Estimated by a model fitted to DFT

crystal & method & remark & result \\
\hline
Fm-3m ZrB12(111) on Cmcm ZrSi(010) & ML-estimated r2SCAN+rVV10 & - & work of separation per unit area 3.72 J m-2 \\
Pnma Cr3C(001) on Pm-3m HoRh(111) & ML-estimated r2SCAN+rVV10 & - & work of separation per unit area 4.04 J m-2 \\
BaHCl(001) [P4/nmm] with a CaCl$_{2}$(100) [Pnnm] overlayer & ML-estimated r2SCAN+rVV10 & - & work of separation per unit area 0.23 J m-2 \\
PbTe(111) [Fm$\bar{3}$m] with a NbP(101) [I4$_{1}$md] overlayer & ML-estimated r2SCAN+rVV10 & this method failed a lab check: work of separation & work of separation per unit area 1.26 J m-2 \\
Pm-3m NbRh3(110) on I4/mcm AgAuF4(110) & ML-estimated r2SCAN+rVV10 & this method failed a lab check: work of separation & work of separation per unit area 3.56 J m-2 \\
Zr(0001) [P6$_{3}$/mmc] with a NbAu$_{2}$(10$\bar{1}$0) [P6/mmm] overlayer & ML-estimated r2SCAN+rVV10 & - & work of separation per unit area 4.75 J m-2 \\
Fe(110)/zircon-type YVO$_{4}$(110) & ML-estimated r2SCAN+rVV10 & this method failed a lab check: a work of adhesion's change between two substrates & interface separation energy 1.47 J m-2 \\
SnO$_{2}$(101) [P4$_{2}$/mnm] with an YSi$_{2}$(103) [I4$_{1}$/amd] overlayer & ML-estimated r2SCAN+rVV10 & this method failed a lab check: work of separation & work of separation per unit area 2.29 J m-2 \\
Ba$_{4}$As$_{2}$O(001) [I4/mmm] with a BaO$_{2}$(001) [I4/mmm] overlayer & ML-estimated r2SCAN+rVV10 & - & work of separation per unit area 0.66 J m-2 \\
Lu$_{2}$WO$_{6}$(100) [P2/c] with a TaN(10$\bar{1}$0) [P$\bar{6}$2m] overlayer & ML-estimated r2SCAN+rVV10 & this method failed a lab check: work of separation & work of separation per unit area 2.59 J m-2 \\
HgCdTe$_{2}$(100) [P$\bar{4}$m2] [zincblende (110)] with a LaScO$_{3}$(100) [Pnma] overlayer & ML-estimated r2SCAN+rVV10 & - & work of separation per unit area 0.49 J m-2 \\
AlGaN$_{2}$(010) [Pmc2$_{1}$] [wurtzite (10-10)] with a Mo$_{2}$GaC(0001) [P6$_{3}$/mmc] overlayer & ML-estimated r2SCAN+rVV10 & this method failed a lab check: work of separation & work of separation per unit area 3.82 J m-2 \\